These calculated values have been blurred a little, so none is exact

We ran approximate DFT-HSE06 on the Va_Al–Va_O complex in α-Al2O3 and found that its transition level above valence band (0/-1) is 1.77 eV.